Surrogate-model predictions

We ran estimated HSE06 on a F_C substitution paired with substitutional sulfur on the carbon sublattice in 4H-SiC in P63mc (remark: shallow levels aren't counted) and found that its ε(+3/+2) referenced to the valence band edge is 1.85 eV. We ran surrogate HSE06 on Sn on the Hf site paired with interstitial Cr in monoclinic HfO2 in P21/c and found that its binding energy for Sn_Hf(-2) + Cr_i(-1) → Sn_Hf–Cr_i(-3) is 0.04 eV. We ran estimated HSE06 on the Mg_Al substitutional defect as a nearest neighbour of Li substituting for Al in α-Al2O3 and found that its binding energy, neutral complex from neutral partners is 0.87 eV. When a defect pair of an interstitial vanadium atom and an interstitial Li atom in wurtzite gallium nitride in P6_3mc, no. 186 is calculated with estimated HSE06 hybrid DFT, the binding energy E_b (E_F at midgap, > 0 is attractive) is -0.65 eV. When the Ni_i-Si_i pair in diamond cubic Si in Fd-3m is calculated with estimated HSE06 (remark: shallow levels aren't counted), the 0/-1 thermodynamic level (from VBM) is 1.04 eV. We ran ML-predicted HSE06 on B on Si's site next to Cd on Si's site in α-quartz SiO2 in P3221 and found that its pair binding energy for a Fermi level at the conduction band's bottom is -1.57 eV.